Estimated by a model fitted to DFT

[ML-predicted DFT-HSE06] sapphire (Al2O3), complex of In replacing Al and B replacing Al: binding energy ((B_Al–In_Al)^4- from B_Al^2- + In_Al^2-, positive means attraction) = 0.67 eV
[ML-DFT-HSE06] zinc-blende InP (F-43m), complex of O replacing P and Ga replacing In: binding energy ((Ga_In–O_P)^0 from Ga_In^0 + O_P^0, positive means attraction) = 0.12 eV